Surrogate-model predictions

Q: What does ML-predicted r²SCAN+rVV10 give for Cu(001) on MgGa2O4(001) (spinel structure) (remark: this method failed a lab check: a work of adhesion's change between two substrates)?
A: The work of separation is 0.95 J m-2.

Q: What does ML-predicted r²SCAN+rVV10 give for Ni₂In₃(011̄1) (P3̄m1) on a NbRu(101) (P4/mmm) substrate?
A: The work of separation is 3.04 J m-2.

Q: What does ML-predicted r²SCAN+rVV10 give for ThNi₂(0001) (P6/mmm) on a Ru₂Si(100) (Pnma) substrate?
A: The work of separation is 5.69 J m-2.

Q: What does ML-predicted r²SCAN+rVV10 give for La(0001) (P6₃/mmc) on an Y₃TaO₇(110) (C222₁) substrate (remark: this method failed a lab check: work of separation)?
A: The work of separation is 1.84 J m-2.

Task: estimate the ML-predicted r²SCAN+rVV10 result for ZrTe(101̄0) (P6̄m2) on a TiAlN₂(001) (P4/mmm) [rock salt (100)] substrate.
Answer: work of separation 1.09 J m-2

Task: estimate the ML-predicted r²SCAN+rVV10 result for Pm(0001) (P6₃/mmc) on a ZrRu(110) (Pm3̄m) substrate.
Answer: work of separation 3.06 J m-2

Task: estimate the ML-predicted r²SCAN+rVV10 result for WN(101̄2) (P6̄m2) on a CuS(0001) (P6₃/mmc) substrate.
Answer: work of separation 3.17 J m-2

Task: estimate the ML-predicted r²SCAN+rVV10 result for Os(101̄1) (P6₃/mmc) on a PtGe(001) (Pnma) substrate.
Answer: work of separation 3.94 J m-2